* Be2HfTiN4 [P2/m]: ML-HSE ε_inf 7.93
* BeAlTiO4(OH) [P21/c]: ML-HSE ε_inf 3.59
* KAgZrF6 [P312, trigonal]: ML-r²SCAN ε_inf 2.08
* Sr2PtO4 [Pbam, orthorhombic]: ML-r²SCANh ε_inf 4.54
* NaAsF4 [Cmcm, orthorhombic]: ML-HSE ε_inf 2.10
* AgBe2ScS4 [I-42m, tetragonal]: ML-r²SCAN clamped-ion permittivity ε∞ computed with the r2SCAN functional 5.79
* BaHf(PO4)2 [P-3m1]: ML-HSE ε_inf 2.74
* CaYAlO4 [I4mm, tetragonal]: ML-r²SCAN and HSE06 ε_inf 3.61
* TlAlF4 [C2/c, monoclinic]: ML-HSE ε_inf 2.72
* SrMgZnO3 [Immm, orthorhombic]: ML-r²SCAN ε_inf 3.68
* SrCu3Ti4O12 [Im-3, cubic]: ML-r²SCAN clamped-ion permittivity ε∞ computed with the r2SCAN functional 7.15
* InCBr2F5 [P21, monoclinic]: ML-r²SCAN and r²SCAN+rVV10 ε_inf 2.57
* mottramite (PbCuVO4(OH)): ML-r²SCAN+U and HSE06 ε_inf 4.45
* K5Ta2S4Cl9 [Immm]: ML-HSE ε_inf 3.14
* La3As5O12 [I-43m, cubic]: ML-r²SCAN ε_inf 3.91
* MgSnP14 [P-1, triclinic]: ML-HSE06, on the structure from r²SCAN+rVV10 HSE06 electronic dielectric constant 9.4